Rough figures, taken from calculations and perturbed at random

| crystal | case | theory | (0/+1) donor level above the valence band [eV] |
|---|---|---|---|
| Si | complex formed by Ge on a lattice site and the Fe interstitial | approximate HSE06 | 1.04 |